Properties predicted by machine learning for known or invented materials (not calculations):

According to ML-r2SCAN+rVV10, amorphous magnesium gallium tin indium oxide (Ga/(Mg+Ga+Sn+In) = 0.28, Sn/(Mg+Ga+Sn+In) = 0.16, In/(Mg+Ga+Sn+In) = 0.05) (remark: a learned potential made the glass) has an elastic modulus of 125 GPa.
According to ML-r2SCAN+rVV10, amorphous tin aluminum oxide (Al/(Sn+Al) = 0.36) (remark: a learned potential made the glass) has an elastic modulus of 145 GPa.
At the ML-r2SCAN+rVV10 level, amorphous silicon indium tungsten oxide (In/(Si+In+W) = 0.4, W/(Si+In+W) = 0.15) (remark: a learned potential made the glass) shows an elastic modulus of 70 GPa.
According to ML-r2SCAN+rVV10, amorphous HfAlZrLaON (12.4 at.% Hf, 11.2 at.% Al, 8.8 at.% Zr, 7.6 at.% La, 39 at.% O and 21 at.% N) (remark: a learned potential made the glass) has an elastic modulus of 130 GPa.